Task: estimate the ML-r²SCAN+rVV10 result for RbSeCN (No. 14) (remark: without LO-TO splitting).
Answer: highest-frequency Γ mode without LO–TO splitting 2140 1/cm

Task: estimate the ML-r²SCAN+rVV10 result for amorphous As21Si12In44S23 (remark: a learned potential made the glass).
Answer: material density 5.30 g cm⁻³

Q: What does ML-r²SCAN+rVV10 give for a V_Se^{0} center in HgAg2SiTe2Se2 (No. 2) (at the Se-rich extreme)?
A: The ΔEf is 1.59 eV.

Q: What does ML-r²SCAN with HSE06's shift give for amorphous Si0.62Zr0.22Al0.16O1.92 (remark: a learned potential made the glass; this method failed a lab check)?
A: The predicted Tauc-plot optical bandgap is 5.84 eV.